In place of calculations or measurements, all entries below give a machine-learned model's estimate of what the named method would yield. Some random noise has been added.

We report the ML-predicted r²SCAN segregation energy (final minus initial energy as the dopant leaves the semiconductor interior for the best interface site) for phosphorus substituting for Si at the SiGe(100) face beneath a layer of CaSi (remark: an idealized interface) as -1.59 eV.
Within the ML-predicted r²SCAN approximation, the relaxed work of separation (cost per unit area of detaching the film, with the impurity on the more favourable face) for the W(110)/MgO(110) boundary decorated with an amount of carbon equivalent to 0.91 ML (remark: not checked against measurements) takes the value about 0.4 J m⁻².
When O on Ge's site next to Sb on Si's site in zinc-blende SiGe (F-43m, an ordered alloy) is treated with ML-predicted HSE, the E_b (positive means attraction) for neutral pair from neutral constituents is 1.3 eV.
The ML-predicted r²SCAN functional places the relaxed adhesion energy (work per area to split the interface, minimized over which surface keeps the impurity) for Cr(110) on VN(110) with an amount of phosphorus equivalent to 1/4 ML between them (remark: not checked against measurements) at 2.13 J m⁻².
